Compound; Space group; Functional; Work function [eV]
Al2Fe2Ga2In5Pt5(110) surface; Fm-3m; ML-DFT (r2SCAN); 4.39
Ca2HgSn(210) surface; Fm-3m; ML-DFT (r2SCAN); 3.20